ML estimates for possibly hypothetical materials

Within ML-r2SCAN meta-GGA, a neutral iron monovacancy in Fe3Te (space group C222_1, no. 20) (Fe-rich chemical potentials) is found to have an E_form of 0.4 eV.
Within ML-r²SCAN+rVV10, NbP (niobium phosphide) (space group P6_3/mmc, no. 194) is found to have an incompressibility of 195 GPa.
Within ML-r²SCAN and HSE06, Y3PVS7 (space group P63) is found to have a static k value of 15.
bromine in platinum at 550 K was studied in ML-r2SCAN meta-GGA, where its ΔG_seg at grain boundaries equals -1.0 eV.
Within ML-r²SCAN+rVV10, ZrVS10 (space group P-1) is found to have a hole eff. mass of 6 m0.
Within ML-r²SCAN+rVV10, ordered ZnS0.8Se0.2 (space group P3m1, no. 156) (at T = 300 K) is found to have an isotope-pure lattice thermal conductivity (LTC) of 20 W m-1 K-1.
Within ML-HSE06 hybrid DFT, Tl3Al5O12(110) surface (space group Ia-3d, no. 230) (from the bulk band edges) is found to have a VBM depth below vacuum of 8.1 eV.
Within ML-r2SCAN meta-GGA, amorphous SiO2/HfO2 with an oxide layer of 50% Be and 50% Ge (remark: a learned potential made the glass; this method failed a lab check; the HfO2 is largely crystalline) is found to have a change in threshold voltage of 0.09 V.
Within ML-r2SCAN meta-GGA, LaSmTa2O8 (space group P3, no. 143) is found to have an ε_∞ (r2SCAN) of 4.5.
Within ML-r²SCAN with HSE06 band edges, P on V's site in LaV2O6(IO3) (space group Pbcm) (remark: further charges may be stable) is found to have a (-1/0) level relative to the valence band maximum of 2.6 eV.
the ZnSeTe (Te content 43.75%)/Al0.4375Ga0.5625As0.375P0.625 heterojunction on a (001) Si0.78125Ge0.21875 substrate was studied in ML-HSE06 with spin–orbit coupling (remark: this method failed a lab check), where its conduction band offset of Al0.4375Ga0.5625As0.375P0.625 with respect to ZnSe0.5625Te0.4375 equals -0.1 eV.
Within ML-r2SCAN meta-GGA, Sc3RhP2 (space group Pnma, no. 62) is found to have an estimated band gap of 0.0 eV.
Within ML-r2SCAN meta-GGA, RbEuO2 (space group P6_3/mmc, no. 194) is found to have an effective mass of electrons of 8 m0.
Within ML-r²SCAN+rVV10, C2/m CuAl(10-1) on Fm-3m PbS(110) (remark: this method failed a lab check) is found to have a separation work of 1.3 J/m².
Within ML-r2SCAN meta-GGA, KPd7Al5 (space group R-3m, no. 166) is found to have a bare plasma frequency ω_pl of 4.1 eV.
MgSi9Ag3Ge3P8 (space group P1) was studied in ML-G0W0 with spin-orbit coupling, where its estimated band gap equals 0.8 eV.